Calculated results with some random noise added

Task: estimate the approximate HSE06 hybrid DFT result for Sn on Hf's site next to W on Hf's site in monoclinic HfO2 (space group P21/c).
Answer: association energy for Sn(Hf)⁰ + W(Hf)¹⁺ ⇌ (Sn(Hf)–W(Hf))¹⁺ (> 0 is attractive) 0.26 eV